Calculated results with some random noise added

Formula; Symmetry; System; Method; Result
monoclinic HfO2; P21/c, no. 14; Si(Hf)–Mg(Hf) center; approximate HSE06 hybrid DFT; binding energy Eb (Mg(Hf) (q = -2) + Si(Hf) (q = 0) ⇌ (Mg(Hf)–Si(Hf)) (q = -2), positive means attraction) 0.45 eV
α-Al2O3; R-3c; Si on Al's site next to Ti on Al's site; approximate HSE06 hybrid DFT; binding energy Eb (EF = Ev + Eg/2, positive means attraction) 0.28 eV